Machine-learning estimates, not calculations

Within estimated HSE, the C-W pair (Cᵢ–W_Ga) in GaN (remark: shallow levels aren't counted) is found to have a triple donor level (3+/2+) below E_c of 2.23 eV. The P-Ge pair (P_B–Ge_B) in h-BN was studied in ML-estimated HSE, where its binding energy (isolated defects minus complex) for (Ge_B-P_B)¹⁺ from Ge_B¹⁺ + P_B⁰ equals 1.62 eV. Within ML-HSE, the Re-Mg pair (Re_Ga–Mg_In) in InGaZnO₄ in P2/m, no. 10 (long-range-ordered alloy) (remark: shallow levels aren't counted) is found to have a triple donor level (3+/2+) below E_c of 1.45 eV. Within ML-r²SCAN, interstitial As (Asᵢ) diffusion in LaAlO₃ in R-3c, no. 167 (rhombohedral, q = +5) is found to have a migration barrier of 2.68 eV. Within ML-predicted HSE, the Sr-K pair (Sr_Al–K_Al) in AlAs (remark: shallow levels aren't counted) is found to have an acceptor ionization energy (0/1−) of 0.6 eV. The N-Pt pair (Nᵢ–Pt_Si) in 4H-SiC in P6₃mc, no. 186 was studied in ML-predicted HSE, where its binding energy (isolated defects minus complex) for (Pt_Si-Nᵢ)²⁻ from Pt_Si¹⁻ + Nᵢ¹⁻ equals 0.95 eV. The vacancy-Cu pair (V_Hf–Cu_Zr) in HfZrO₄ in Pc, no. 7 (long-range-ordered alloy) was studied in surrogate HSE (remark: shallow levels aren't counted), where its triple acceptor level (2−/3−) above E_v equals 1.99 eV. The In-Cl pair (In_Zn–Cl_Te) in ZnTe was studied in estimated HSE (remark: shallow levels aren't counted), where its transition level (2+/0) above E_v equals 1.25 eV. Within ML-predicted HSE, the W-P pair (W_Ge–P_Ge) in zinc-blende SiGe (long-range-ordered alloy) is found to have a binding energy (isolated defects minus complex) for (P_Ge-W_Ge)⁰ from P_Ge¹⁺ + W_Ge⁰ + e⁻ of 0.22 eV. Cl on O's site next to Se on O's site in cubic Sc2O3 in Ia-3 was studied in estimated HSE (remark: shallow levels aren't counted), where its acceptor level (0/1−) below E_c equals 0.44 eV. Within surrogate r²SCAN, vacancy-assisted diffusion of substitutional Na on In sites in In₂O₃ in Ia-3, no. 206 (bixbyite, q = -5) is found to have a migration barrier of 1.93 eV. C on O's site next to P on Si's site in ZrSiO4 in I41/amd was studied in surrogate HSE (remark: shallow levels aren't counted), where its transition level (1−/3−) above E_v equals 6.41 eV. Within estimated HSE, the Sc-Cu pair (Sc_Zr–Cu_Zr) in monoclinic ZrO₂ (remark: shallow levels aren't counted) is found to have a triple acceptor level (2−/3−) above E_v of 2.2 eV. Within ML-predicted HSE, the C-Re pair (Cᵢ–Re_Si) in low quartz (SiO₂) (remark: shallow levels aren't counted) is found to have an acceptor ionization energy (0/1−) of 5.06 eV. Within ML-estimated HSE, the H-B pair (Hᵢ–B_Al) in corundum (Al₂O₃) (remark: shallow levels aren't counted) is found to have a double donor level (2+/1+) above E_v of 0.19 eV. Within estimated HSE, Na on Cd's site next to W on Cd's site in zinc-blende CdTe in F-43m is found to have a binding energy (isolated defects minus complex) for (Na_Cd-W_Cd)¹⁻ from Na_Cd¹⁻ + W_Cd⁰ of 0.07 eV. Within ML-estimated HSE, the Nb-In pair (Nb_Ga–In_Ga) in monoclinic Ga₂O₃ (remark: shallow levels aren't counted) is found to have a double donor level (2+/1+) above E_v of 2.79 eV. The Ni-K pair (Niᵢ–K_Al) in AlN was studied in ML-HSE, where its binding energy (isolated defects minus complex) for (K_Al-Niᵢ)²⁻ from K_Al²⁻ + Niᵢ⁰ equals 0.55 eV. Within estimated HSE, the Cl-Si pair (Clᵢ–Si_Y) in cubic Y₂O₃ is found to have a binding energy (isolated defects minus complex) for neutral defects of 3.39 eV. Within ML-HSE, vacancy-assisted diffusion of substitutional Fe on Hf sites in HfO₂ in Pca2₁, no. 29 (polar orthorhombic, q = -4) is found to have a migration barrier of 2.6 eV. Within ML-estimated HSE, the Cl-F pair (Clᵢ–F_O) in hexagonal La₂O₃ is found to have a binding energy (isolated defects minus complex) for neutral defects of 2.92 eV. Within ML-predicted HSE, the Cu-Sc pair (Cuᵢ–Sc_Mg) in MgO is found to have a binding energy (isolated defects minus complex) for (Sc_Mg-Cuᵢ)³⁺ from Sc_Mg¹⁺ + Cuᵢ²⁺ of -0.87 eV. The Li-Ti pair (Liᵢ–Ti_Ga) in GaAs was studied in surrogate HSE, where its binding energy (isolated defects minus complex) for E_F = E_v + E_g/2 equals 0.05 eV. The Zr-Re pair (Zr_Si–Re_Si) in β-Si₃N₄ in P6₃/m, no. 176 was studied in ML-estimated HSE (remark: shallow levels aren't counted), where its acceptor ionization energy (0/1−) equals 3.79 eV. Vacancy-assisted diffusion of substitutional Y on C sites in TaC in Fm-3m, no. 225 (rock-salt) was studied in estimated r²SCAN, where its migration barrier equals 4.32 eV. Within estimated r²SCAN, vacancy-assisted diffusion of substitutional F on O sites in BeO in P6₃mc, no. 186 (wurtzite, q = +1) is found to have a migration barrier of 4.73 eV. The Na-Se pair (Naᵢ–Se_Si) in Si was studied in ML-HSE (remark: shallow levels aren't counted), where its donor level (1+/0) above E_v equals 1.06 eV. Within ML-estimated HSE, the Y-B pair (Y_Si–B_Si) in Si₂N₂O in Cmc2₁, no. 36 is found to have a binding energy (isolated defects minus complex) for neutral defects of 1.37 eV. Nb on Ga's site next to W on Ga's site in zinc-blende GaP in F-43m was studied in estimated HSE (remark: shallow levels aren't counted), where its double donor level (2+/1+) above E_v equals 0.77 eV. Within surrogate HSE, the La-Ga pair (La_Mo–Ga_S) in 2H-MoS₂ in P6₃/mmc, no. 194 is found to have a binding energy (isolated defects minus complex) for (Ga_S-La_Mo)¹⁺ from Ga_S¹⁺ + La_Mo⁰ of 0.88 eV. Interstitial H (Hᵢ) diffusion in SnO₂ in P4₂/mnm, no. 136 (rutile, q = -1) was studied in surrogate HSE, where its migration barrier equals 0.58 eV. B on In's site next to Cl on P's site in zinc-blende InP in F-43m was studied in estimated HSE, where its binding energy (isolated defects minus complex) for (B_In-Cl_P)²⁺ from B_In⁰ + Cl_P²⁺ equals 0.33 eV.